Machine-learning estimates, not calculations

Zr5Te4 (110)/NbAu2 (10-10) interface by estimated r²SCAN+rVV10 → work of separation per unit area 2.2 J m⁻²
B (10-11)/MgB4 (100) interface by estimated r²SCAN+rVV10 → work of separation per unit area 2.5 J m⁻²
P63/mmc Ta4AlC3(0001) on I41/amd Sn(100) by estimated r²SCAN+rVV10 → work of separation per unit area 3 J m⁻²
As2S3 (010)/Ca3SnO (110) interface by estimated r²SCAN+rVV10 → work of separation per unit area 1.3 J m⁻²
ZrSi2 (010)/TiIr3 (110) interface by estimated r²SCAN+rVV10 → work of separation per unit area 5.8 J m⁻²
LaRu2 (111)/Ti8C5 (0001) interface by estimated r²SCAN+rVV10 → work of separation per unit area 3.3 J m⁻²
Ca4As2O (101)/Al4C3 (0001) interface by estimated r²SCAN+rVV10 → work of separation per unit area 0.8 J m⁻²
Ir (110)/PtSb (10-10) interface by estimated r²SCAN+rVV10 → work of separation per unit area 3 J m⁻²